Estimates, from a fitted model

Columns: ML-estimated characteristic Debye temperature [K]; ML-estimated average atomic volume [Å³/atom]
Zr0.0458Nb0.168Ti0.8702Al0.916: 508 16.67
KTe2: 141 37.9
ScCo2Sb9: 282 23.3
PrV3 (R-3m): 228 17.95
As2Ca2MnO2Zn2: 275 16.36
TiAlAg: 360 16.65
Mg3Bi1.97Te0.03: 172 27.8
Ir0.91Se1.97Co0.03: 246 19.26
LuOs3Si2: 323 15.28
Sr3SbZn2O6: 366 14.68
CaNb4O12Sn3: 400 13.82
VPd2As2: 242 15.55
DyH3: 428 9.58
Os0.7Pt0.3 (P63/mmc): 402 14.25
K2Sm2Se7: 197 28.7
BeP1.88As0.12: 641 15.94
CaFe4Si12: 681 13.61
Mg2Mo: 379 18.89
IrCl(AsCl4): 150 26.1
LaPt0.4Si1.6: 346 21.8
Cd2Ir2O7: 407 11.78
Ca2EuS: 217 34.1
Re2Te8As4 (R-3): 163 27.1
ClAlPd2 (Fm-3m): 200 16.73
Hf2CoMg: 259 18.88
MgLa3: 157 33.7
Hf0.4Zr0.6Mo2Se8Cl14O2: 152 26.5
SrGa0.7Al0.3Ge: 275 24.9
AgSn: 187 22.2
FeAlCu2 (Fm-3m): 367 12.44
BaCsF3: 220 23.5
Gd17S15: 266 22.0